# Estimates from a network trained on simulations for possibly hypothetical materials (not calculations)

When tetragonal Hf2WZn (P4/mmm, no. 123) is calculated with ML-r2SCAN, the universal anisotropy index is 0.31.
We ran ML-r2SCAN on tetragonal PtSc2Y3 (P4/mmm, no. 123) and found that its universal anisotropy index is 0.263.
We ran ML-r2SCAN on rhombohedral AgBPd2 (R-3m, no. 166) and found that its universal anisotropy index is 1.53.
We ran ML-r2SCAN on hexagonal Co7P4 (P-6m2, no. 187) and found that its universal anisotropy index is 0.087.
When SnGe2Se6 (C2/c) is calculated with ML-r²SCAN+rVV10, the universal anisotropy index is 1.32.
We ran ML-r2SCAN on tetragonal ordered Cd0.6Zn0.4 (I4/mmm, no. 139) and found that its universal anisotropy index is 7.2.
We ran ML-r2SCAN on triclinic Cu2O6ScTa (P1, no. 1) and found that its universal anisotropy index is 0.50.
When tetragonal N6P2Y3 (I4/mmm, no. 139) is calculated with ML-r2SCAN, the universal anisotropy index is 0.41.
We ran ML-r2SCAN on monoclinic F3MnSe6Ta6 (C2/m, no. 12) and found that its universal anisotropy index is 1.43.
When triclinic Cr3Pt4Ti (P1, no. 1) is calculated with ML-r2SCAN, the universal anisotropy index is 0.44.
We ran ML-r2SCAN on monoclinic BiLiSe2 (P2_1/c, no. 14) and found that its universal anisotropy index is 1.00.
When orthorhombic Co3Fe2Si4Y2 (Fmmm, no. 69) is calculated with ML-r2SCAN, the universal anisotropy index is 0.199.
We ran ML-r2SCAN on tetragonal IrNiTiZn (I-4m2, no. 119) and found that its universal anisotropy index is 1.24.
When CsSnAu3 (P-1) is calculated with ML-r²SCAN+rVV10, the universal anisotropy index is 2.31.
We ran ML-r2SCAN on PtTi3Te6 (P-3m1) and found that its universal anisotropy index is 0.41.
We ran ML-r²SCAN+rVV10 on Ba2Fe4MoWSe3S9 (P-1) and found that its universal anisotropy index is 1.45.